Surrogate-model predictions

Task: estimate the ML-r2SCAN+rVV10 result for BaAg5(10-10) (P6/mmm) on LiTaO3(11-20) (R3c) (remark: this method failed a lab check: work of separation).
Answer: interface separation energy 1.13 J m-2

Task: estimate the ML-r2SCAN+rVV10 result for P42/nmc ZrO2(100) on Fm-3m SrF2(110).
Answer: interface separation energy 1.07 J m-2

Task: estimate the ML-r2SCAN+rVV10 result for CaWO4(001) with a CoAl(110) overlayer (remark: this method failed a lab check: a work of adhesion's change between two substrates).
Answer: work of interfacial separation per unit area 0.64 J m-2

Task: estimate the ML-r2SCAN+rVV10 result for Hf2Ge(112) (I4/mcm) on YAg(110) (Pm-3m).
Answer: interface separation energy 2.79 J m-2

Q: What does ML-r2SCAN+rVV10 give for YN(100) (Fm-3m) on AlN(10-10) (P6_3mc)?
A: The interface separation energy is 1.71 J m-2.

Task: estimate the ML-r2SCAN+rVV10 result for FeSn(10-10) (P6/mmm) on K3Bi(0001) (P6_3/mmc) (remark: this method failed a lab check: work of separation).
Answer: interface separation energy 0.68 J m-2

Task: estimate the ML-r2SCAN+rVV10 result for LiTaO3(11−20) with an Ag(111) overlayer (remark: this method failed a lab check: a work of adhesion's change between two substrates).
Answer: work of interfacial separation per unit area 0.68 J m-2

Task: estimate the ML-r2SCAN+rVV10 result for RbDyS2(10-11) (R-3m) on Cu3PSe4(110) (Pmn2_1).
Answer: interface separation energy 0.53 J m-2